These calculated values have been blurred a little, so none is exact.

In approximate r2SCAN+rVV10, the interfacial work of separation associated with perovskite NdRhO3 (001) on tetragonal ZnSnP2 (110) is 1.46 J/m2.
For a system consisting of R-3c Zr3O(0001) on Fm-3m Rh(111), the approximate r2SCAN+rVV10 interfacial work of separation is about 5.4 J/m2.
We consider orthorhombic InVO4 (010) on rhombohedral KLaO2 (0001), for which the approximate r2SCAN+rVV10 interfacial work of separation is about 0.50 J/m2.
Approximate r2SCAN+rVV10 | hexagonal Zr (0001) on tetragonal GeO2 (110) (remark: this method failed a lab check: work of separation) | interfacial work of separation | 3.42 J/m2
For orthorhombic AlGaN2 (010) [wurtzite (10-10)] on hexagonal BN (0001), approximate r2SCAN+rVV10 gives the interfacial work of separation as 0.09 J/m2.
For R-3m RbErS2(10-14) on I41/amd ScPO4(110), the approximate r2SCAN+rVV10 interfacial work of separation is about 0.40 J/m2.
The interfacial work of separation that approximate r2SCAN+rVV10 assigns to L21 Co2FeGa (100) on spinel MgIn2S4 (100) (remark: this method failed a lab check: work of separation) is about 1.99 J/m2.
Evaluating the interfacial work of separation for Pnma LaYO3(001) on F-43m CdSe(110) with approximate r2SCAN+rVV10 gives about 1.73 J/m2.
The approximate r2SCAN+rVV10 number for the interfacial work of separation of orthorhombic Mo2C (101) on rock-salt InTe (110) is 1.9 J/m2.
